All values below are estimates from a machine-learned model of what the named method would give, not calculations or measurements. Some random noise has been added.

In this work, the work of adhesion (energy per area to part the interface into relaxed surfaces, leaving the impurity where the energy is lower) for an overlayer of Ag(111) on baddeleyite-type HfO2(001) with 3.2e14 Mn atoms per square centimetre at the buried interface (remark: not checked against measurements) at the estimated r2SCAN level is about 0.9 J/m².
For a layer of Cr(110) on a substrate of NaCl(001) (rock salt structure) with 10.8 atoms/nm² of Cl sandwiched between them (remark: not checked against measurements), estimated r2SCAN gives the interfacial work of separation (both surfaces relaxed, impurity retained by the one that binds it more strongly) as 0.07 J/m2.
In the estimated r2SCAN+rVV10 description of the Al(001)/aluminium diboride-type MgB2(10-11) junction incorporating 5.9 N atoms per square nanometre (remark: this method has passed no lab check, and failed one on pairs that react), the impurity-modified work of separation is 2.4 J/m2.
Estimated r2SCAN relaxed film-substrate work of separation for Co(0001) deposited over Zr at 13.3 atoms per nm² on Sn-ended SrSnO3(010) (orthorhombic perovskite structure) (remark: not checked against measurements): about 4.5 J/m2.
Entry for Sn(100)/SnO(001) (litharge structure) with S at an areal density of 6.2 nm^-2 between film and substrate (remark: not checked against measurements): estimated r2SCAN interfacial work of separation = about 0.2 J/m².
If estimated r2SCAN+rVV10 is used for the TiN(001)/rock salt-type TaN(110) boundary decorated with H impurities at 9.2e14 cm⁻² (remark: this method has passed no lab check, and failed one on pairs that react), the resulting work of separation (relaxed separated slabs minus the joined interface, per unit area, with the impurity on its preferred side) is about 0.69 J/m2.
Within estimated r2SCAN+rVV10, the relaxed separation work (lower of the values for leaving the impurity on the film or on the substrate) for a film of Ag(111) on α-MoB-type WB(112) with Cl impurities at 2.6e14 cm⁻² at the interface (remark: this method has passed no lab check, and failed one on pairs that react) comes to 1.14 J/m².
Note that the estimated r2SCAN+rVV10 relaxed interfacial work of separation for Mo(110) deposited over an amount of B equivalent to 0.67 ML on aluminium diboride-type ScB2(10-11) (remark: this method has passed no lab check, and failed one on pairs that react) is 4.3 J/m2.
At the estimated r2SCAN+rVV10 level, the work of adhesion (energy per area to part the interface into relaxed surfaces, leaving the impurity where the energy is lower) for IrO2(110) (rutile structure) coated with Au(001), with a sheet density of 8.8e14 O atoms per cm² at the boundary (remark: this method has passed no lab check, and failed one on pairs that react) is 2.00 J/m2.
What does estimated r2SCAN give for the relaxed separation work (lower of the values for leaving the impurity on the film or on the substrate) of CuAu(101) on Ru-ended caesium chloride-type RuSi(111) with an amount of C equivalent to 1/4 ML between them (remark: not checked against measurements)? 1.97 J/m2.
In this work, the work of separation (relaxed separated slabs minus the joined interface, per unit area, with the impurity on its preferred side) for Cr(110) deposited over Ti at an areal density of 12.9 nm^-2 on N-ended Ti3AlN(001) (antiperovskite structure) (remark: not checked against measurements) at the estimated r2SCAN level is 3.6 J/m².
If estimated r2SCAN+rVV10 is used for an interface holding an amount of Cl equivalent to 0.85 ML between Au(001) and TiSi(110) (FeB structure) (remark: this method has passed no lab check, and failed one on pairs that react), the resulting interfacial work of separation is 0.5 J/m².
